non-crystalline NaSiLiON (48.3 at.% Na, 8.2 at.% Si, 6.3 at.% Li, 24.6 at.% O and 12.7 at.% N) by ML-r2SCAN+rVV10 (remark: a learned potential made the glass) → energy of formation ΔEf -1.6 eV/atom
non-crystalline zinc boron oxide (Zn₀.₅₂B₀.₄₈O₁.₂₄) by ML-r2SCAN+rVV10 (remark: a learned potential made the glass) → energy of formation ΔEf -2.1 eV/atom